Approximate values from a learned model for possibly hypothetical materials:

Within ML-r2SCAN, Fe7Si (iron silicide) (No. 200) is found to have an αV/3 at room temperature of 11.9 ppm/°C.

Se_i migration in Hg6Cd10Zn3PoSe18 (No. 1) (path: the easiest) was studied in ML-HSE06 on a learned potential's paths, where its activation barrier for hopping equals 0.46 eV.

Cr3Al on amorphous ZrO2 was studied in ML-r2SCAN (remark: a learned potential made the glass), where its work per unit area to separate the interface without relaxation equals 2.52 J/m².

YKGeS4 (No. 148) was studied in ML-HSE06, where its high-frequency dielectric constant ε∞ equals 4.27.

melt-quenched amorphous 59In2O3-41Al2O3 (mol%) was studied in ML-r²SCAN+rVV10 (remark: a learned potential made the glass), where its formation energy per atom equals -2.36 eV/atom.

the KNbO3/BaGeO3 interface on K0.5Ag0.5NbO3(001) was studied in an ML model of a dielectric-dependent hybrid + SOC (remark: this method failed a lab check), where its barrier height for holes going from the first layer to the second layer equals -0.19 eV.

The (001) surface of RbTlBeSiO4 (C2/c) was studied in ML-r2SCAN, where its E_vac − E_VBM equals 4.86 eV.

Within ML-HSE06, the (010) facet of ordered Sb2Se0.375S2.625 (No. 1) (from the bulk band edges) is found to have an E_vac − E_VBM of 5.90 eV.